Surrogate-model predictions

With ML-estimated HSE06, we obtain for C on As's site next to interstitial Cu in cubic BAs (F-43m) a binding energy (positive if they attract) (between neutral defects) of 2.76 eV.
With ML-estimated HSE06, we obtain for a vacancy on the gallium sublattice complexed with hafnium substituting for gallium in wurtzite gallium nitride (remark: shallow levels aren't counted) a transition level above valence band (0/-1) of 1.38 eV.
With estimated HSE06, we obtain for selenium substituting for oxygen complexed with lithium substituting for gallium in beta-gallium oxide a binding energy (positive if they attract) (Li_Ga(0) + Se_O(0) → Li_Ga–Se_O(0)) of 2.68 eV.
With ML-predicted HSE06, we obtain for a potassium interstitial complexed with boron substituting for zinc in sphalerite zinc selenide a binding energy (positive if they attract) (B_Zn(-1) + K_i(+1) → B_Zn–K_i(0)) of 0.72 eV.
With estimated HSE06, we obtain for lanthanum substituting for aluminum complexed with iron substituting for aluminum in α-alumina (R-3c) (remark: shallow levels aren't counted) a transition level above valence band (+1/0) of 1.38 eV.
Calculations on interstitial Li next to interstitial Zn in wurtzite ZnO (P63mc) with estimated HSE06 yield a binding energy (positive if they attract) (Li_i(+1) + Zn_i(+2) + 2 e⁻ → Li_i–Zn_i(+1)) of -0.32 eV.
With ML-estimated HSE06, we obtain for selenium substituting for oxygen complexed with fluorine substituting for oxygen in ceria (CeO2) (Fm-3m) a binding energy (positive if they attract) (between neutral defects) of 0.3 eV.
With ML-estimated HSE06, we obtain for Ti on Al's site next to interstitial Cl in wurtzite AlN (P63mc) (remark: shallow levels aren't counted) a transition level below conduction band (+2/+1) of 3.33 eV.